| crystal | space group | system | method | remark | result |
|---|---|---|---|---|---|
| CaO$_{2}$ | Immm | - | ML-r2SCAN meta-GGA | - | band-gap shift per unit pressure 13 meV/GPa |
| stannite Cu$_{2}$CdSnTe$_{4}$ (001)/orthorhombic SrZnO$_{2}$ (001) stack | - | - | ML-r²SCAN+rVV10 | - | interfacial dipole 0.69 eV |
| Ge$_{2}$LiSm | Pnma | - | ML-r2SCAN meta-GGA | - | elastic stiffness C11 118 GPa |
| Y3Si2O7I3 | P21 | - | ML-r²SCAN+rVV10 | - | net spin moment 0.000 μ_B/atom |
| CaGeSb$_{2}$ | I-42d | H interstitial defect | ML-DD-RSH-CAM | further charges may be stable | transition level ε(+1/0) measured down from the CBM 0.55 eV |
| Al$_{3}$In$_{2}$O$_{12}$Y$_{3}$ | Ia-3d | - | ML-r2SCAN meta-GGA | - | predicted V(∂E$_{g}$^dir/∂V) -6.93 eV |
| Mo$_{2}$NaO$_{5}$ | P-1 | - | ML-r²SCAN+U | - | separation of the two highest valence bands in the VBM spin channel 0.102 eV |
| Ca2NaBiSe4 | P2/m | - | ML-r²SCAN+rVV10 shifted to the HSE06 gap | - | long-wavelength birefringence 0.136 |
| AcCs$_{2}$LiO$_{4}$ | C2/m | - | ML-r²SCAN+U shifted to the HSE06 gap | - | optical anisotropy Δn (589 nm) 0.077 |
| La3LuO6 | C2/c | neutral O vacancy | ML-r2SCAN meta-GGA | - | vacancy-induced change in total magnetic moment 0.006 Bohr magnetons |
| La$_{2}$O$_{10}$Ti$_{3}$Zn | I-4m2 | - | ML-r2SCAN meta-GGA | - | m$_{n}$* parallel to the (001) plane 0.52 m₀ |
| BaCo2Au3 | Cmcm | - | ML-r2SCAN meta-GGA | - | elastic stiffness C11 118 GPa |
| Au$_{2}$BaF$_{8}$ | I-4 | - | ML-r2SCAN meta-GGA | - | predicted V(∂E$_{g}$^dir/∂V) -0.04 eV |
| CrMgO$_{6}$Y$_{2}$ | P2$_{1}$/c | - | ML-r²SCAN+U shifted to the HSE06 gap | - | coefficient of direct absorption for 589 nm light 0.0 per μm |
| Ho$_{4}$O$_{16}$Sr$_{9}$Zn | C2/c | (110)-oriented surface, from the bulk band edges | ML-r2SCAN meta-GGA | 4f levels left out | electron affinity 0.05 eV |
| MgVF6 | C2/m | - | ML-r²SCAN+U | - | energy separation to the next conduction band of the same spin 0.03 eV |
| Ge$_{6}$Mo$_{2}$Nb | C222 | - | ML-r2SCAN meta-GGA | - | electronic DOS g(E$_{F}$) 0.349 per eV per atom |
| BiMoO4F | C2/m | (001) surface | ML-r2SCAN meta-GGA | - | predicted E$_{g}$(surface) 3.74 eV |
| AsPt$_{2}$ | C2/m | - | ML-r2SCAN meta-GGA | - | E$_{coh}$ (SOC) 4.65 eV atom⁻¹ |
| Mn2RuAlB | P4/mmm | - | ML-r2SCAN meta-GGA | - | ε$_{2}$^inter(5 eV) 9.0 |
| Au$_{2}$BaSb$_{2}$ | P2$_{1}$/m | - | ML-r2SCAN meta-GGA | - | D(E$_{F}$) with spin-orbit interaction 0.338 per eV per atom |
| Cs$_{3}$O$_{4}$RbSn | P2$_{1}$/c | - | ML-r2SCAN meta-GGA | - | density-of-states mass m$_{d}$* for holes 12.1 m₀ |
| IOTl | Pnma | - | ML-HSE06 hybrid DFT | - | optical birefringence 0.301 |
| La3TiRh2W2O5 | P-3m1 | - | ML-r2SCAN meta-GGA | - | reflectance at 450 nm 39.9 % |
| ZrPd17Se5O15 | Pm | - | ML-r2SCAN meta-GGA | - | ε$_{2}$^inter(5 eV) 5.54 |
| AgCuF$_{6}$ | P2$_{1}$/c | - | ML-r2SCAN meta-GGA | - | elastic stiffness C13 34 GPa |
| Al$_{2}$BeO$_{2}$Se$_{2}$ | C2 | - | ML-r2SCAN meta-GGA | - | peak electromechanical coupling k² of the shear thickness mode 1.8 % |
| Al$_{2}$Cl$_{8}$NaRb | R-3 | - | ML-r²SCAN+rVV10 | - | hole effective mass in the ab plane 10.8 m₀ |
| Au$_{13}$Mg$_{2}$MnSrTi$_{3}$ | P-6m2 | - | ML-r2SCAN meta-GGA | - | unscreened free-carrier plasma energy ħω_p 3.48 eV |
| Ag4HfSe4 | I-42m | - | ML-r²SCAN+rVV10 | - | elastic stiffness C44 10.8 GPa |
| CoCuFe$_{2}$Se | P4/mmm | - | ML-r2SCAN meta-GGA | - | ε$_{2}$^inter(3 eV) 12.9 |
| Ba$_{3}$Ga$_{4}$Zn$_{4}$ | I-43m | - | ML-r2SCAN meta-GGA | - | reflectance at 633 nm 53.9 % |